1. CsGdHgS3 (Cmcm): ML-r²SCAN+rVV10 effective mass of electrons 0.38 m0
2. Cs2KYH6 (Fm-3m): ML-r2SCAN effective mass of electrons 0.64 m0
3. RaVSi2O7 (I4/mmm): ML-r²SCAN+U effective mass of electrons 23.1 m0
4. ZrMo2O8 (P-3m1): ML-r²SCAN+rVV10 effective mass of electrons 0.97 m0
5. Tl6SnBr8 (R-3): ML-r²SCAN+rVV10 effective mass of electrons 0.83 m0
6. Li3MnAl2NbO7 (R3m): ML-r²SCAN+U effective mass of electrons 2.04 m0
7. Mg2CaF6 (Immm): ML-r2SCAN effective mass of electrons 0.57 m0
8. BaHCl (P4/nmm): ML-r2SCAN effective mass of electrons 0.54 m0
9. PbMgCaO4 (P4122): ML-r²SCAN+rVV10 effective mass of electrons 0.41 m0
10. ScSiTeSe2 (P-1): ML-r²SCAN+rVV10 effective mass of electrons 0.86 m0
11. NaTl2USe4 (P2/m): ML-r²SCAN+rVV10 effective mass of electrons 4.5 m0
12. CaZn2Br6 (C2/m): ML-r²SCAN+rVV10 effective mass of electrons 0.40 m0
13. Al8Si4GeC11 (P2_1/c): ML-r²SCAN, without spin-orbit coupling, over all directions effective mass of electrons 0.46 m0
14. CeLuTlI2Br12 (P-4m2): ML-r²SCAN+U+rVV10 effective mass of electrons 23.4 m0
15. Ba(SCN)I (Pnma): ML-r2SCAN effective mass of electrons 1.33 m0
16. Rb2CrF5 (P-1): ML-r²SCAN+U effective mass of electrons 7.5 m0